Values estimated by a neural network for possibly hypothetical materials (not first-principles results).

When amorphous silicon-arsenic-tellurium (17 at.% Si, 15 at.% As and 68 at.% Te) is calculated with ML-r2SCAN with HSE06's shift (remark: a learned potential made the glass; this method failed a lab check), the predicted Tauc gap is 0.84 eV.
We ran ML-r2SCAN with HSE06's shift on a-Nb₂₆.₈Hf₂O₇₁.₁ (remark: a learned potential made the glass; this method failed a lab check) and found that its predicted Tauc gap is 4.16 eV.
We ran ML-r2SCAN with HSE06's shift on a-Si₂₂.₄Ba₁₀.₆B₆.₃O₅₂.₂N₈.₅ (remark: a learned potential made the glass; this method failed a lab check) and found that its predicted Tauc gap is 5.54 eV.
When amorphous gallium-germanium-selenium-sulfur (16 at.% Ga, 11 at.% Ge, 62 at.% Se and 11 at.% S) is calculated with ML-r2SCAN with HSE06's shift (remark: a learned potential made the glass; this method failed a lab check), the predicted Tauc gap is 1.57 eV.
When a-Ta₁₂.₃Al₁₀.₉Zr₉.₉O₆₆.₉ is calculated with ML-r2SCAN with HSE06's shift (remark: a learned potential made the glass; this method failed a lab check), the predicted Tauc gap is 4.92 eV.
When amorphous silicon-antimony-tellurium-selenium (13 at.% Si, 12 at.% Sb, 69 at.% Te and 6 at.% Se) is calculated with ML-r2SCAN with HSE06's shift (remark: a learned potential made the glass; this method failed a lab check), the predicted Tauc gap is 0.76 eV.
We ran ML-r2SCAN with HSE06's shift on a-Ta₂₂.₃La₅.₅Si₂.₇O₆₉.₅ (remark: a learned potential made the glass; this method failed a lab check) and found that its predicted Tauc gap is 4.82 eV.
When amorphous arsenic-selenium (27 at.% As and 73 at.% Se) is calculated with ML-r2SCAN with HSE06's shift (remark: a learned potential made the glass; this method failed a lab check), the predicted Tauc gap is 1.54 eV.
We ran ML-r2SCAN with HSE06's shift on a-Nb₂₀.₁Si₈.₇Ti₁.₂O₇₀ (remark: a learned potential made the glass; this method failed a lab check) and found that its predicted Tauc gap is 4.33 eV.
When amorphous germanium-antimony-selenium (12 at.% Ge, 11 at.% Sb and 77 at.% Se) is calculated with ML-r2SCAN with HSE06's shift (remark: a learned potential made the glass; this method failed a lab check), the predicted Tauc gap is 1.52 eV.
We ran ML-r2SCAN with HSE06's shift on a-Ti₂₆.₄Al₅.₅Ge₂.₄O₆₅.₈ (remark: a learned potential made the glass; this method failed a lab check) and found that its predicted Tauc gap is 4.08 eV.
We ran ML-r2SCAN with HSE06's shift on amorphous germanium-antimony-tellurium-selenium (9 at.% Ge, 10 at.% Sb, 78 at.% Te and 3 at.% Se) (remark: a learned potential made the glass; this method failed a lab check) and found that its predicted Tauc gap is 0.54 eV.
When amorphous tin-silicon-arsenic-selenium (11 at.% Sn, 15 at.% Si, 39 at.% As and 35 at.% Se) is calculated with ML-r2SCAN with HSE06's shift (remark: a learned potential made the glass; this method failed a lab check), the predicted Tauc gap is 1.09 eV.
When a-Si₂₀Hf₁₃.₃O₆₆.₇ is calculated with ML-r2SCAN with HSE06's shift (remark: a learned potential made the glass; this method failed a lab check), the predicted Tauc gap is 6.13 eV.
We ran ML-r2SCAN with HSE06's shift on amorphous Si89Zr5Nb6 oxide (remark: a learned potential made the glass; this method failed a lab check) and found that its predicted Tauc gap is 5.43 eV.
When a-Si₃₀.₂Hf₂Sc₁.₃O₆₆.₄ is calculated with ML-r2SCAN with HSE06's shift (remark: a learned potential made the glass; this method failed a lab check), the predicted Tauc gap is 6.68 eV.
We ran ML-r2SCAN with HSE06's shift on a-Hf₁₂Al₁₁.₃Zr₆.₇Ge₅.₃O₆₄.₈ (remark: a learned potential made the glass; this method failed a lab check) and found that its predicted Tauc gap is 5.40 eV.
We ran ML-r2SCAN with HSE06's shift on a-B₃₁La₁₀.₆Ca₂.₇O₃₆.₈N₁₈.₉ (remark: a learned potential made the glass; this method failed a lab check) and found that its predicted Tauc gap is 4.59 eV.
When amorphous antimony-tellurium-selenium (18 at.% Sb, 35 at.% Te and 47 at.% Se) is calculated with ML-r2SCAN with HSE06's shift (remark: a learned potential made the glass; this method failed a lab check), the predicted Tauc gap is 0.78 eV.
We ran ML-r2SCAN with HSE06's shift on a-Hf₂₀.₈Ba₉.₅Si₆.₂O₆₃.₅ (remark: a learned potential made the glass; this method failed a lab check) and found that its predicted Tauc gap is 5.66 eV.
We ran ML-r2SCAN with HSE06's shift on amorphous Si82Ba11Y7 oxynitride with 50% N (remark: a learned potential made the glass; this method failed a lab check) and found that its predicted Tauc gap is 4.77 eV.
We ran ML-r2SCAN with HSE06's shift on amorphous Ta61Zr17Hf14Si8 oxide (remark: a learned potential made the glass; this method failed a lab check) and found that its predicted Tauc gap is 4.80 eV.
When amorphous germanium-tellurium-selenium (5 at.% Ge, 31 at.% Te and 64 at.% Se) is calculated with ML-r2SCAN with HSE06's shift (remark: a learned potential made the glass; this method failed a lab check), the predicted Tauc gap is 0.93 eV.
We ran ML-r2SCAN with HSE06's shift on a-Si₁₈.₅B₁₆Al₁.₈O₆₃.₇ (remark: a learned potential made the glass; this method failed a lab check) and found that its predicted Tauc gap is 8.03 eV.